Surrogate-model predictions

α-quartz SiO2 in P3221, As_O-F_i complex by estimated HSE06 => binding energy, neutral complex from neutral partners 3.69 eV